Cs₂FrSb₃TeAs₅ (space group F222, No. 22) by ML-r2SCAN+rVV10 -> bulk modulus K 13.9 GPa
TiMnSi6N10 (space group Fmmm) by ML-r²SCAN -> bulk modulus K 180 GPa
PbAl₁₁Ga₁₇ (space group Cm, No. 8) by ML-r²SCAN -> bulk modulus K 66 GPa
Pt₁₆VTa₇ScY₇ (space group I4/mmm, No. 139) by ML-r²SCAN -> bulk modulus K 167 GPa
TaYb₂B₆ (space group P6/mmm, No. 191) by ML-r²SCAN -> bulk modulus K 200 GPa
V₄Ta₅SiC₄ (space group Pm, No. 6) by ML-r²SCAN -> bulk modulus K 256 GPa
Er4Ga16Co3Ni4Sb3 (space group I4/mmm) by ML-r²SCAN -> bulk modulus K 103 GPa
Hf2TiAuC (space group P4/mmm) by ML-r²SCAN -> bulk modulus K 176 GPa